Rough figures, taken from calculations and perturbed at random.

Density functional theory with approximate r²SCAN puts the three-dimensional migration energy for interstitial oxygen (Oᵢ) diffusion in bcc tungsten at about 0.26 eV.
The approximate HSE06 value of the three-dimensional migration energy for interstitial copper (Cuᵢ) diffusion in diamond-cubic germanium (q=+1) (remark: The lowest form's or the saddle's largest moves, in the smaller cell and then in HSE06, add up to over 0.8 Å, so HSE06's value is less sure) is about 0.01 eV.
When F migration by the interstitial mechanism in Rh (Fm-3m, fcc) is treated with approximate r²SCAN, the three-dimensional migration energy is about 1.6 eV.
If you need the three-dimensional migration energy for Hf migration by the interstitial mechanism in SiC (F-43m, 3C, charge +4), approximate HSE06 gives about 2.5 eV.
At the approximate r²SCAN level, the barrier to migration along the (0 0 1) plane for interstitial silicon (Siᵢ) diffusion in wurtzite beryllia (q=+4) (remark: In r2SCAN another form that isn't compact lies up to 0.5 eV below the one that the barrier counts from) is about 2.4 eV.
The value we adopt for the approximate r²SCAN three-dimensional migration energy of Mn migration by the interstitial mechanism in BAs (F-43m, zinc-blende, charge 0, unpaired electrons: 3) is 1.99 eV.
System: interstitial tungsten (Wᵢ) diffusion in zinc-blende gallium(III) arsenide (q=0) (remark: At the highest saddle the closed shell isn't the lowest electronic state; If the spin changes on the way, to 2 unpaired electrons, the barrier in r2SCAN in the smaller cell could be as low as 1.54 eV); functional: approximate r²SCAN; three-dimensional migration energy: 2.54 eV.
For reference, the approximate r²SCAN three-dimensional migration energy for V_Zn-mediated Li_Zn diffusion in zinc-blende ZnS (q=-3) (remark: The guest and the vacancy have formal charges of one sign, so they may repel, and be kept together only by the definition) is about 1.05 eV.
Applied to interstitial phosphorus (Pᵢ) diffusion in zinc-blende boron nitride (q=-1) (remark: The r2SCAN search in the smaller supercell gave a path whose top lies 0.3 eV above this path's highest saddle in that same cell), approximate r²SCAN gives the three-dimensional migration energy as about 5.49 eV.
What does approximate r²SCAN give for the three-dimensional migration energy of interstitial chlorine (Clᵢ) diffusion in bixbyite scandia (q=-1) (remark: In r2SCAN a form with the displaced host atom further from the guest, or the host further rearranged, lies up to 0.6 eV below the lowest compact form)? about 2.25 eV.
For a system consisting of S migration by the vacancy mechanism in ZrO2 (P21/c, monoclinic, on O's site, paired with a vacancy of O, charge 0) (remark: In HSE06, in the smaller cell, the end of a hop relaxed to below the form that HSE06's barrier counts from, so that barrier may be too low by about 0.1 eV), the approximate r²SCAN barrier to migration in the [0 1 0] direction is about 2.65 eV.
The short answer is that the approximate r²SCAN three-dimensional migration energy for Zn migration by the vacancy mechanism in Ag (Fm-3m, fcc, on Ag's site, paired with a vacancy of Ag) is about 0.42 eV.
System: V_O-mediated F_O diffusion in rutile germania (q=+3) (remark: The guest and the vacancy have formal charges of one sign, so they may repel, and be kept together only by the definition); functional: approximate HSE06; barrier to migration in the [0 0 1] direction: 0.89 eV.
The approximate HSE06 number for the three-dimensional migration energy of V_O-mediated F_O diffusion in bixbyite yttria (q=+1) is about 2.37 eV.
Note that the approximate HSE06 three-dimensional migration energy for interstitial antimony (Sbᵢ) diffusion in zinc-blende indium(III) phosphide (q=+1) is 0.96 eV.
